# Approximate values from a learned model for known or invented materials (not calculations)

SrCo2O3(PO4)(P2O7) (Cc, No. 9) was studied in ML-r2SCAN+U, where its shear modulus equals 32 GPa.

Within ML-r2SCAN+rVV10, Al(111) on PbF2(111) (fluorite structure) (remark: this method failed a lab check) is found to have a work of separation of 0.7 J/m².

An As_Si center in SiSe2 (silicon diselenide) (Ibam, No. 72) was studied in ML-r2SCAN+rVV10 with HSE06 band edges (remark: further charges may be stable), where its transition level above valence band (+1/0) equals 0.9 eV.

Within ML-r2SCAN with HSE06 band edges, an Ag_Ga center in Ga2O3 (gallium oxide) (C2/m, No. 12) (in the growth that favours it most) (remark: further charges may be stable) is found to have a formation energy with Fermi level in mid gap of 2.8 eV.

Within ML-r2SCAN+rVV10, C12H14F4O4 (P-1, No. 2) is found to have a formation energy of -0.6 eV/atom.

Within ML-r2SCAN+rVV10 with HSE06 band edges, 1L-MoSSe (Se side down) supported on Cd(10-10) (remark: this method failed a lab check) is found to have an electron barrier of 0.7 eV.

Within ML-DFT (r2SCAN), the (101) surface plane of LiNbO3 (lithium niobate) (P4/mbm, No. 127) is found to have an ionization potential of 7.2 eV.

Within ML-DFT (r2SCAN), the (102) surface of Hf4GaN (P4/mcc) is found to have a surface energy of 2.2 J/m2.

P3H33C22O13 (Pm-3m) was studied in ML-evGW0, where its estimated band gap equals 8.0 eV.

Cu3Ga2VO6 (C2/m, No. 12) was studied in ML-r2SCAN+U, where its estimated band gap equals 1.2 eV.

a-SiMgOxNy (Si:Mg = 91:9, O:N = 79:21) was studied in an ML model of a learned potential, where its density equals 2.5 g/cm³.

Within ML-hybrid DFT (HSE06), the (100) CuAl2AsTe2 surface (I-4m2, No. 119) (from the bulk band edges) is found to have an ionization potential of 5.2 eV.